Surrogate-model predictions

According to estimated r2SCAN+rVV10, cubic CdF2 (110) grown on orthorhombic Sb2S3 (100) has a W_sep of 0.5 J/m².
At the estimated r2SCAN+rVV10 level, CsCl-type PrMg (100) grown on cubic LiZn (111) shows a W_sep of 1.35 J/m².
At the estimated r2SCAN+rVV10 level, hexagonal NiSb (0001) grown on TaN (10-10) [P-62m] shows a W_sep of 3.82 J/m².
According to estimated r2SCAN+rVV10, full-Heusler Co2FeSi (100) grown on tetragonal FePt (101) has a W_sep of 4.55 J/m².
According to estimated r2SCAN+rVV10, FeB-type ZrGe (001) grown on orthorhombic PtSi (011) has a W_sep of 2.1 J/m².
According to estimated r2SCAN+rVV10, cubic YIr2 (110) grown on rhombohedral perovskite PrAlO3 (11-20) (remark: this method failed a lab check: work of separation) has a W_sep of 2.16 J/m².
At the estimated r2SCAN+rVV10 level, Fm-3m ScSb(100) on I4/mmm NbPd3(001) shows a W_sep of 2.49 J/m².
According to estimated r2SCAN+rVV10, hexagonal Nb3Se4 (10-10) grown on anti-K2NiF4-type Ca4Bi2O (001) (remark: this method failed a lab check: work of separation) has a W_sep of 0.96 J/m².
According to estimated r2SCAN+rVV10, CaF2-type NiSi2 (110) grown on rhombohedral Ni3C (10-14) has a W_sep of 3.81 J/m².
According to estimated r2SCAN+rVV10, orthorhombic YSi (001) grown on tetragonal HfH2 (101) has a W_sep of 1.73 J/m².
At the estimated r2SCAN+rVV10 level, hexagonal V2AlC (0001) grown on trigonal Mg4Ta2O9 (0001) (remark: this method failed a lab check: work of separation) shows a W_sep of 2.72 J/m².
At the estimated r2SCAN+rVV10 level, bct In (001) grown on L12 Ni3Si (110) shows a W_sep of 3.18 J/m².
At the estimated r2SCAN+rVV10 level, monoclinic Pt3Si (110) grown on tetragonal TiH2 (101) shows a W_sep of 3.07 J/m².
At the estimated r2SCAN+rVV10 level, tetragonal ZrAl3 (001) grown on tetragonal Mo2B (001) shows a W_sep of 4.71 J/m².
According to estimated r2SCAN+rVV10, cubic CaTe (100) grown on TiO2 (100) [P42/mnm] has a W_sep of 0.82 J/m².
At the estimated r2SCAN+rVV10 level, orthorhombic InS (010) grown on trigonal Ho2O2Se (0001) shows a W_sep of 0.55 J/m².
At the estimated r2SCAN+rVV10 level, B2 NdCd (110) grown on orthorhombic perovskite NdRhO3 (100) (remark: this method failed a lab check: work of separation) shows a W_sep of 3.81 J/m².
At the estimated r2SCAN+rVV10 level, a Rh (001) coating on SrO (110) (remark: this method failed a lab check: a work of adhesion's change between two substrates) shows a W_sep of 1.72 J/m².
At the estimated r2SCAN+rVV10 level, orthorhombic IrSi (011) grown on rhombohedral Sr2NI (0001) (remark: this method failed a lab check: work of separation) shows a W_sep of 0.33 J/m².
According to estimated r2SCAN+rVV10, NaCl-type InTe (111) grown on trigonal Ag2BaS2 (0001) (remark: this method failed a lab check: work of separation) has a W_sep of 0.78 J/m².
According to estimated r2SCAN+rVV10, D03 LaMg3 (110) grown on TiO2 (101) [P42/mnm] (remark: this method failed a lab check: work of separation) has a W_sep of 2.09 J/m².
According to estimated r2SCAN+rVV10, Fm-3m NiSi2(111) on P63/mmc AuSn(0001) has a W_sep of 2.2 J/m².
According to estimated r2SCAN+rVV10, a Ca (111) coating on B-terminated ReB2 (0001) (remark: this method has passed no lab check, and failed one on pairs that react) has a W_sep of 2.74 J/m².
At the estimated r2SCAN+rVV10 level, orthorhombic Ti9Se2 (100) grown on cubic TiC (100) shows a W_sep of 3.75 J/m².